Surrogate-model predictions

* zinc-blende CdTe, Mn interstitial [+2]: ML-HSE06 migration barrier 0.69 eV